According to ML-hybrid DFT (HSE06), C8H10 (space group P-1) has a predicted band gap of 4.66 eV.
At the ML-GW (G₀W₀@r²SCAN) level, Cd4OS3 (space group Pmn21) shows a predicted band gap of 1.98 eV.
At the ML-r²SCAN+rVV10 with HSE06 band edges level, a tetragonal CuBSe$_{2}$(101)/orthorhombic LiB$_{3}$O$_{5}$(210) junction shows a valence offset (film less substrate) of 4.39 eV.
According to ML-DFT (r2SCAN), RaSrCaWO$_{6}$ (space group P$\bar{1}$) has a mean electron effective mass of 0.98 electron masses.